Please note that all values here are machine-learned estimates of the indicated method's results, not actual calculations or measurements. Some random noise has been added.

[ML-estimated DFT-r2SCAN] The dopant segregation energy for the selenium-on-Si substitution in the interfacial region of Pt3In (relaxed from COD 9009698)/Si(100) (remark: an idealized interface) is -2.1 eV.
At the ML-estimated DFT-r2SCAN level, the segregation energy (final minus initial energy as the dopant leaves the semiconductor interior for the best interface site) for boron at a site normally held by Ge at the interface between VIr3 and Ge(100) (remark: an idealized interface) is -1.4 eV.
The ML-estimated DFT-r2SCAN result for the interface segregation energy of oxygen at an interstitial site at the Si(100) face beneath a layer of Zr5Pb3 (relaxed from COD 1522609) (remark: an idealized interface) is about -1.6 eV.
Next is interstitial niobium at the TaSi2 (CrSi2 type)/Ge(111) interface (remark: an idealized interface), where ML-estimated DFT-r2SCAN puts the dopant segregation energy (best interface site relative to the semiconductor interior, negative if the interface is preferred) at -2.89 eV.
For the best-site segregation energy for the vanadium interstitial at the buried interface of Zr2Cu-covered Si(100) (remark: an idealized interface), the ML-estimated DFT-r2SCAN value is -1.8 eV.
The interface segregation energy obtained with ML-estimated DFT-r2SCAN for tellurium at a site normally held by Ge sitting between the Zr (hcp) film and the Ge(111) surface (remark: an idealized interface) is about -2.5 eV.
What does ML-estimated DFT-r2SCAN give for the interfacial segregation energy of an interface between CoSi and Si(110) containing an interstitial ruthenium atom (remark: an idealized interface)? -2.7 eV.
The entry for NbCr2 on Si(111) with the antimony-on-Si substitution at the interface (remark: an idealized interface) records the ML-estimated DFT-r2SCAN interfacial segregation energy (energy at the preferred interface site, taking the semiconductor interior as zero) as about -0.9 eV.
For the molybdenum interstitial located at the Si(111)/V3Sn boundary (remark: an idealized interface), ML-estimated DFT-r2SCAN gives the bulk-to-interface segregation energy as -2.03 eV.
For reference, the ML-estimated DFT-r2SCAN best-site segregation energy for the chromium interstitial where Ni3Sn4 (relaxed from COD 2106093) meets Si(100) (remark: an idealized interface) is -1.77 eV.
The table lists the ML-estimated DFT-r2SCAN segregation energy (energy change on moving the dopant from inside the semiconductor to its most stable interface site) for magnesium substituting for Si at the Si(100) face beneath a layer of TaGe2 (remark: an idealized interface) as about -2.3 eV.
What does ML-estimated DFT-r2SCAN give for the bulk-to-interface transfer energy (dopant energy at the best interface site minus that in the semiconductor) of the boron interstitial at the interface between V3Ge and Ge(110) (remark: an idealized interface)? -3.10 eV.
We report the ML-estimated DFT-r2SCAN segregation energy (energy change on moving the dopant from inside the semiconductor to its most stable interface site) for an interstitial boron atom at the interface of Si(111) with an overlayer of Yb3Ge5 (AlB2 type with ordered vacancies) (remark: an idealized interface) as -1.2 eV.
The interfacial segregation energy that ML-estimated DFT-r2SCAN assigns to interstitial chromium at the boundary between Ge(111) and a film of PdSi (MnP type) (remark: an idealized interface) is -2.3 eV.
ML-estimated DFT-r2SCAN segregation energy (energy change on moving the dopant from inside the semiconductor to its most stable interface site) for interstitial vanadium at the interface between NbGe2 and Si(111) (remark: an idealized interface): -2.7 eV.
In the case of the CaGe/Si(100) interface with interstitial zirconium (remark: an idealized interface), the segregation energy (best interface site versus semiconductor bulk, negative values favour pile-up) from ML-estimated DFT-r2SCAN is about -1.2 eV.
